These calculated values have been blurred a little, so none is exact

Formula  Symmetry  System  Theory  Remark  Result
HfZrO4  Pc  C on O's site next to interstitial H, an ordered alloy  approximate DFT-HSE06  the host may rearrange around C_O(+4)  E<sub>b</sub> (isolated defects minus complex) for Fermi level in the middle of the gap 0.77 eV
monoclinic hafnium(IV) oxide  P2<sub>1</sub>/c  Sn substitutional on Hf adjacent to a native O interstitial (Sn<sub>Hf</sub>–O<sub>i</sub>)  approximate DFT-HSE06  -  transition level ε(2+/+) measured from the VBM 1.56 eV
4H-carborundum  -  P substitutional on Si adjacent to interstitial F (P<sub>Si</sub>–F<sub>i</sub>)  approximate DFT-HSE06  -  transition level ε(2+/0) measured from the VBM 0.58 eV
α-quartz silicon(IV) oxide  P3<sub>2</sub>21  Zr substitutional on Si adjacent to a native O interstitial (Zr<sub>Si</sub>–O<sub>i</sub>)  approximate DFT-HSE06  -  transition level ε(2+/+) measured from the VBM 0.65 eV
diamond cubic elemental silicon  -  Au at a substitutional site adjacent to interstitial C (Au<sub>Si</sub>–C<sub>i</sub>)  approximate DFT-HSE06  Au_Si–C_i can rearrange into a lower defect  E<sub>b</sub> (isolated defects minus complex) for Fermi level at the conduction band minimum 1.46 eV
wurtzite gallium mononitride  P6<sub>3</sub>mc  F substitutional on N adjacent to a Si substitutional on Ga (FN–SiGa)  approximate DFT-HSE06  -  E<sub>b</sub> (isolated defects minus complex) for neutral pair from neutral constituents 0.18 eV
C  Fd-3m  Be on C's site next to Mg on C's site  approximate DFT-HSE06  -  E<sub>b</sub> (isolated defects minus complex) for Be<sub>C</sub><sup>-</sup> + Mg<sub>C</sub><sup>0</sup> ⇌ (Be<sub>C</sub>–Mg<sub>C</sub>)<sup>-</sup> 6.07 eV
β-trisilicon tetranitride  P6<sub>3</sub>/m  Ag<sub>i</sub> diffusion, 1+ charge state  approximate DFT-r2SCAN  -  E<sub>mig</sub> along [0 0 1] 0.21 eV
hexagonal La2O3  P-3m1  Hf on La's site next to N on O's site  approximate DFT-HSE06  the host may rearrange around Hf_La–N_O(+6); Hf_La–N_O(+6) may not be converged; Hf_La–N_O(+5) may not be converged  transition level ε(6+/5+) measured from the VBM 0.59 eV
indium gallium zinc oxide  P2/m  W substitutional on In adjacent to interstitial H (W<sub>In</sub>–H<sub>i</sub>), ordered alloy structure  approximate DFT-HSE06  W_In–H_i(+4) may not be converged  transition level ε(4+/3+) measured from the VBM 2 eV
alpha-Al2O3  R-3c  C on O's site next to Ca on Al's site  approximate DFT-HSE06  -  transition level ε(-/2-) measured down from the CBM 3.51 eV
rutile tin(IV) oxide  P4<sub>2</sub>/mnm  Hf<sub>i</sub> diffusion, 4+ charge state  approximate DFT-HSE06  -  E<sub>mig</sub> along [0 0 1] 1.25 eV
cubic yttrium sesquioxide  -  Zr substitutional on Y adjacent to a vacancy on the O sublattice (ZrY–VO)  approximate DFT-HSE06  -  transition level ε(2+/+) measured from the VBM 4.05 eV
zinc-blende gallium monoarsenide  F-43m  N substitutional on As adjacent to a vacancy on the As sublattice (NAs–VAs)  approximate DFT-HSE06  N_As–v_As can rearrange into a lower defect; v_As can rearrange into a lower defect  E<sub>b</sub> (isolated defects minus complex) for N<sub>As</sub><sup>0</sup> + V<sub>As</sub><sup>+</sup> ⇌ (N<sub>As</sub>–V<sub>As</sub>)<sup>+</sup> 0.05 eV
Ga2O3  C2/m  Fe migration by the interstitial mechanism, β-phase, charge +2, unpaired electrons: 4  approximate DFT-r2SCAN  -  E<sub>mig</sub> along [0 1 0] 0.49 eV
wurtzite aluminium nitride  -  B substitutional on Al adjacent to a Sc substitutional on Al (BAl–ScAl)  approximate DFT-HSE06  -  E<sub>b</sub> (isolated defects minus complex) for neutral pair from neutral constituents -0.29 eV